Approximate values: calculated results with some random noise added.

We consider In in place of Al or Ga at the interface of AlAs on GaAs(001) (0.78×10¹⁴ per cm²), for which the approximate DFT (r2SCAN) shift in band alignment of AlAs with respect to GaAs is 0.01 eV.
At the approximate r2SCAN+rVV10 with HSE06 band edges level, the valence band offset of the bottom layer with respect to the top layer for PtTeS on CdPSe3 (remark: this method failed a lab check: barrier for holes) is -0.31 eV.
For Fm-3m HfO2(110) on Ia-3 Lu2O3(110), we find the approximate r2SCAN+rVV10 with HSE06 band edges valence band offset of the film with respect to the substrate to be 0.92 eV.
The approximate DFT (r2SCAN) prediction for the (0/-) defect level above the top of the valence band of a Sr–N defect pair (Sr(Hf)–N(O)) in m-hafnium dioxide (remark: N_O–Sr_Hf(0) has rearranged away from the named sites; the host may rearrange around N_O–Sr_Hf(0)) is 0.94 eV.
What does approximate hybrid DFT (HSE06) give for the (+/0) defect level above the top of the valence band of a C–C defect pair (C(N)–C(N)) in cubic boron nitride (F-43m)? -0.31 eV.
Next is a Mg–Ge defect pair (Mg(Zr)–Ge(Zr)) in monoclinic zirconium oxide, where approximate hybrid DFT (HSE06) puts the metastable (3-/4-) defect level below the bottom of the conduction band at 1.3 eV.
The value we adopt for the approximate hybrid DFT (HSE06) association energy for neutral defects (positive means attraction) of a vacancy–Fe defect pair (V(N)–Fe(Ga)) in gallium(III) nitride is 1.7 eV.
Estimated segregation energy normalised per defect for a (10-11) ruthenium grain boundary with one C atom in interstitial void 2 and one substituted on the loosely packed Ru site per 3-fold supercell (approximate r2SCAN (VASP, on a learned potential's structure, coarse mesh)): about -0.07 eV.
With approximate hybrid DFT (HSE06), the site energy w.r.t. the main interface site (substitutional, bulk-like Si) for Se_Ge or Se_Si at the interface between Si and the Si0.75Ge0.25(001) substrate (1.66×10¹⁴ cm⁻²) (remark: the alloy is an ordered stand-in) is about 0.03 eV.
Q: What is the approximate hybrid DFT (HSE06) association energy for F(O)^{•} + V(O)^{••} -> (F(O)–V(O))^{•••} (positive means attraction) for F on O's site next to a vacancy of O in alpha-quartz GeO2 (P3121) (remark: F_O–v_O(+3) may not be converged)? A: -0.2 eV.
